{"formula": "Ag2CO3", "sg": "P31c", "xc": "ML-r2SCAN+U", "remark": "without LO-TO splitting", "top zone-centre optical mode [cm⁻¹]": 1470}
{"formula": "calcium(001) bonded to barium sulfate (001) (baryte type)", "xc": "ML-r2SCAN+rVV10", "remark": "this method failed a lab check", "ideal work of separation (W_sep) [J m-2]": 0.5}
{"formula": "LaScO3/NaTa0.5Sb0.5O3 on SrTiO3(001)", "xc": "an ML model of a dielectric-dependent hybrid with spin–orbit coupling", "remark": "this method failed a lab check", "valence band discontinuity ΔE_v (positive if higher in LaScO3) [eV]": 0.7}
{"formula": "Sc4HfZr", "sg": "C2/c", "xc": "ML-r2SCAN", "modulus of rigidity (G) [GPa]": 37}